Surrogate-model predictions

ML-r2SCAN+rVV10 run on cubic BeTe(100)/orthorhombic BaSiO₃(001) finished: ideal work of separation = 1.33 J/m²
ML-r2SCAN+rVV10 run on cubic TmIn₃(110)/tetragonal ZnSb₂O₆(100) (remark: this method failed a lab check: work of separation) finished: ideal work of separation = 2.93 J/m²